Machine-learning estimates, not calculations

compound, system, theory, remark, "+5/+4 level, VBM-referenced [eV]"
"crystalline InGaZnO4, with Ga and Zn ordered in rows", B on the In site paired with N substituting for O, estimated HSE06, shallow levels aren't counted, 0.57